Estimates, from a fitted model

Columns: ML-estimated atomic volume [Å^3]; ML-estimated formation enthalpy [eV per atom]
Sr8CaCu4Re3O22.8I1.2 (Pm-3m): 13.54 -2.29
TlEr3Br3Cl4: 29.6 -2.11
Cs3SmF6: 24.1 -3.50
LaIn3Cu: 23.6 -0.45
Ba2Gd5Sb: 36.9 -0.45
Tb4Mg0.1Cd0.9Pt: 26.6 -0.64
Rb2Mg3Cd2F12: 14.36 -3.24
RbLiCl2: 26.7 -2.19
MgNi2Si: 12.10 -0.47
RbY10C4I18: 34.2 -1.40
Li17P4: 14.90 -0.61
Ba0.55Sr0.45SnO3: 13.59 -2.59
Zr3Se4I: 24.8 -1.48
MgGaO(BO3): 9.37 -2.73
K6HgSe4: 33.2 -1.18
BaVSb2O8: 14.44 -2.18
Ba0.91Sr0.09TiO3: 12.79 -3.45
SmAgS2: 22.3 -1.53
Na2SiTeO6: 11.59 -2.13
CdAg2: 17.93 -0.06
Na2Mn2B2O7: 10.74 -2.34
NdReAsO: 17.62 -1.79
VAg7S6 (Pc): 20.0 -0.28
Na3Nb6B6BrO28: 12.42 -2.60
P3Ru2: 14.31 -0.58
C3H2I2F4O: 17.07 -0.82
Te2OF10: 15.15 -1.94
LaCuBi2: 26.2 -0.64
Ca2ZrSnO6 (P2_1/c): 12.62 -3.14
Cu3NF3: 12.87 -0.97
BaNaScGe2O7: 14.35 -2.70
CrRuF10: 13.50 -2.01